C13F14O4 (P-1) by ML-r²SCAN with spin–orbit coupling → conduction spin splitting coefficient α 0.0000 eV Å
trigonal Zn₂Sr₂O₂TeS (P3m1) by ML-r²SCAN with spin–orbit coupling → conduction spin splitting coefficient α 0.1253 eV Å
tetragonal Sn₂C₂S₃I₄ (I4̄) by ML-r²SCAN with spin–orbit coupling → conduction spin splitting coefficient α 0.2076 eV Å
rhombohedral ordered Hg₀.₂₅Cd₀.₇₅F₂ (R3̄m) by ML-r²SCAN with spin–orbit coupling → conduction spin splitting coefficient α 0.0000 eV Å